A fitted model's guesses for known or invented materials (not simulated directly).

orthorhombic Hf(AsO4)F in Pnma, No. 62 by ML-r2SCAN meta-GGA → ε_inf 3.12
tetragonal MgAl6SiAs8 in P-42m, No. 111 by ML-r2SCAN and r2SCAN+rVV10 → ε_inf 8.4
triclinic Ba2MoO5 in P1, No. 1 by ML-HSE06 hybrid DFT → ε_inf 3.29
orthorhombic LaZr2F11 in Ibam, No. 72 by ML-HSE06 hybrid DFT → ε_inf 2.24
monoclinic K2Cr3Cl2F6 in P21/c, No. 14 by ML-r2SCAN+U and HSE06 → ε_inf 2.47
monoclinic IrNp3O9 in C2/m, No. 12 by ML-r2SCAN+U → ε_inf 7.37
triclinic Ba2NiBi4P2O15 in P-1, No. 2 by ML-HSE06+D3 → ε_inf 4.23
triclinic Mg6Sc3Mn2BO16 in P-1, No. 2 by ML-r2SCAN+U and HSE06 → ε_inf 3.98
cubic ordered MgIn1.5Al0.5O4 in Fm-3m, No. 225 by ML-r2SCAN meta-GGA → ε_inf 3.55
Rb2VCl3F in Immm by ML-r2SCAN+U and HSE06 → ε_inf 2.62
trigonal NiPdTeO6 in P321, No. 150 by ML-r2SCAN meta-GGA → electronic part of the relative permittivity at the r²SCAN level 7.74
monoclinic CrRhS3 in C2/c, No. 15 by ML-r2SCAN meta-GGA → electronic part of the relative permittivity at the r²SCAN level 17.5